{"formula": "melt-quenched amorphous As14Ge21S65", "xc": "ML-r2SCAN+D3", "remark": "a learned potential made the glass", "predicted gap without tail states [eV]": 2.34}
{"formula": "amorphous Al oxynitride with 37% N", "xc": "ML-HSE06", "remark": "a learned potential made the glass", "predicted gap with tail states [eV]": 3.78}
{"formula": "melt-quenched amorphous Si0.63Ta0.37OxNy (N/(N+O) = 0.06)", "xc": "ML-r2SCAN", "remark": "a learned potential made the glass", "predicted gap with tail states [eV]": 3.29}
{"formula": "melt-quenched amorphous As32Se33Sn23Te12", "xc": "ML-r2SCAN+D3", "remark": "a learned potential made the glass", "predicted gap without tail states [eV]": 1.25}
{"formula": "melt-quenched amorphous As25Ge17Se42Si16", "xc": "ML-HSE06", "remark": "a learned potential made the glass", "predicted gap without tail states [eV]": 2.04}
{"formula": "melt-quenched amorphous Ge20Si15Te65", "xc": "ML-r2SCAN+D3", "remark": "a learned potential made the glass", "predicted gap without tail states [eV]": 1.05}
{"formula": "glassy Si27.3La7.3O65.5", "xc": "ML-r2SCAN", "remark": "a learned potential made the glass", "predicted gap with tail states [eV]": 4.53}
{"formula": "amorphous Si40Ta38La22 oxynitride with 40% N", "xc": "ML-HSE06", "remark": "a learned potential made the glass", "predicted gap with tail states [eV]": 3.58}